# Learned estimates of DFT results for possibly hypothetical materials (not calculations)

Formula & Space group & Case & Method & Remark & Result \\
\hline
MgMn2Te2S & No. 2 & - & ML-HSE06 hybrid DFT & - & predicted band gap 2.54 eV \\
manganese (Mn) & No. 217 & Al in dilute solid solution & ML-r2SCAN meta-GGA & - & heat of solution from its element -0.81 eV \\
Zr2ReSi8Os & No. 121 & - & ML-r2SCAN meta-GGA & - & shear modulus 115 GPa \\
amorphous Al0.52Ca0.38Si0.1O1.36 & - & - & ML-r2SCAN meta-GGA & a learned potential made the glass & static dielectric constant 9.5 \\
Sr3WO6 & Cc & La on Sr's site & ML-HSE06 hybrid DFT & further charges may be stable & transition level above valence band (+1/0) 3.82 eV \\
amorphous Si0.73P0.17Ge0.1O2.08 & - & - & ML-r²SCAN with HSE06's shift & a learned potential made the glass; this method failed a lab check & predicted Tauc gap 6.37 eV \\
PbZrO4 & No. 13 & (11-1) face & ML-r²SCAN+rVV10 & - & ionization potential 7.10 eV \\
amorphous Ni0.45Te0.32Ge0.23 & - & - & ML-r²SCAN+rVV10 & a learned potential made the glass & formation energy -0.10 eV/atom \\